{"formula": "amorphous Sb51Si19Ge6Te24", "xc": "ML-r2SCAN+rVV10", "remark": "a learned potential made the glass", "density (d) [g/cm^3]": 5.42}
{"formula": "Ca0.35Sr0.31Ta0.17Zn0.17 glass", "xc": "ML-r2SCAN meta-GGA", "remark": "a learned potential made the glass", "density (d) [g/cm^3]": 3.68}
{"formula": "silicon boron aluminum oxynitride glass (Si0.87B0.1Al0.03O1.092N0.562)", "xc": "ML-r2SCAN+rVV10", "remark": "a learned potential made the glass", "density (d) [g/cm^3]": 2.49}
{"formula": "Se0.67Ge0.17Te0.16 glass", "xc": "ML-r2SCAN+rVV10", "remark": "a learned potential made the glass", "density (d) [g/cm^3]": 4.46}
{"formula": "Y0.6Sr0.27Zr0.13O1.43 glass", "xc": "ML-r2SCAN+rVV10", "remark": "a learned potential made the glass", "density (d) [g/cm^3]": 4.90}
{"formula": "La0.52Zr0.34Ge0.14O1.74 glass", "xc": "ML-r2SCAN+rVV10", "remark": "a learned potential made the glass", "density (d) [g/cm^3]": 5.77}
{"formula": "P0.43Si0.31Al0.26O2.08 glass", "xc": "ML-r2SCAN+rVV10", "remark": "a learned potential made the glass", "density (d) [g/cm^3]": 2.38}
{"formula": "Hf0.44Ti0.31Al0.25O1.88 glass", "xc": "ML-r2SCAN+rVV10", "remark": "a learned potential made the glass", "density (d) [g/cm^3]": 6.51}
{"formula": "Hf0.43Zr0.32Al0.17Sc0.08O1.88 glass", "xc": "ML-r2SCAN+rVV10", "remark": "a learned potential made the glass", "density (d) [g/cm^3]": 6.91}
{"formula": "Al0.62B0.26Si0.12O1.56 glass", "xc": "ML-r2SCAN+rVV10", "remark": "a learned potential made the glass", "density (d) [g/cm^3]": 2.73}
{"formula": "Al0.6Si0.3Y0.1O1.65 glass", "xc": "ML-r2SCAN+rVV10", "remark": "a learned potential made the glass", "density (d) [g/cm^3]": 3.11}
{"formula": "amorphous Si22Ge9Se69", "xc": "ML-r2SCAN+rVV10", "remark": "a learned potential made the glass", "density (d) [g/cm^3]": 3.51}
{"formula": "Y0.63Si0.25Ta0.12O1.75 glass", "xc": "ML-r2SCAN+rVV10", "remark": "a learned potential made the glass", "density (d) [g/cm^3]": 5.08}
{"formula": "In0.42Si0.27Sn0.23Ga0.08O1.75 glass", "xc": "ML-r2SCAN+rVV10", "remark": "a learned potential made the glass", "density (d) [g/cm^3]": 5.46}
{"formula": "silicon magnesium oxynitride glass (Si0.81Mg0.19O0.315N0.997)", "xc": "ML-r2SCAN+rVV10", "remark": "a learned potential made the glass", "density (d) [g/cm^3]": 2.94}
{"formula": "amorphous B49W43Ir8", "xc": "ML-r2SCAN meta-GGA", "remark": "a learned potential made the glass", "density (d) [g/cm^3]": 14.90}